Approximate values from a learned model for real and hypothetical materials:

Compound, Symmetry, Functional, Photon energy at which the direct absorption coefficient reaches 10 μm⁻¹ [eV]
Sr2CoTeO6, P-1, ML-r2SCAN+U shifted to the HSE06 gap, 4.7
TlSrCl3, Pnma, ML-r2SCAN+rVV10 shifted to the HSE06 gap, 5.6
ScNiSb, F-43m, ML-r2SCAN shifted to the HSE06 gap, 1.8
Li3MgMn2O6, C2, ML-r2SCAN+U shifted to the HSE06 gap, 3.5
KTlAu2Br4, I222, ML-r2SCAN shifted to the HSE06 gap + SOC, 3.5
Rb9Cu3Br10Cl5, Cmcm, ML-r2SCAN shifted to the HSE06 gap + SOC, 2.5
AgBiCl4, P-1, ML-r2SCAN+U+rVV10 shifted to the HSE06 gap, 4.3
Sr2TiGeO6, Fm-3m, ML-r2SCAN shifted to the HSE06 gap, 5.0
Ba4GaSi4B4O19, P-1, ML-r2SCAN shifted to the HSE06 gap, 5.0
Cs14ZrSb3I2Br7, P21, ML-r2SCAN+rVV10 shifted to the HSE06 gap, 2.3
Na2BaAsH, Cmcm, ML-r2SCAN shifted to the HSE06 gap, 2.5
NaGaSi2O6, P1, ML-r2SCAN shifted to the HSE06 gap, 7.5
C26H39Cl2YN2O4, C2, ML-r2SCAN+rVV10 shifted to the HSE06 gap, 4.9
RbGaSn2Br6, R3, ML-r2SCAN+rVV10 shifted to the HSE06 gap, 3.4
Rb8OI3Cl3, R-3m, ML-r2SCAN+rVV10 shifted to the HSE06 gap, 5.4
Al5In2Rh3S5, Cm, ML-r2SCAN shifted to the HSE06 gap, 1.8